Machine-learning estimates, not calculations

## CaF2 (space group Fm-3m), Te on F's site next to Te on F's site
estimated DFT-HSE06 results
remark: shallow levels aren't counted
charge-state transition level (+3/+4) referenced to the VBM: 1.94 eV

## beta-Ga2O3 (space group C2/m), Mn interstitial adjacent to a Ca atom occupying a Ga lattice site (Mn_i–Ca_Ga)
ML-predicted DFT-HSE06 results
binding energy (Ca_Ga^{-1} + Mn_i^{+3} ⇌ (Ca_Ga–Mn_i)^{+2}, isolated defects minus complex): 1.55 eV